TaTiNb3Mo5 [P4/nmm] was studied in ML-r²SCAN, where its shear modulus G equals 57 GPa.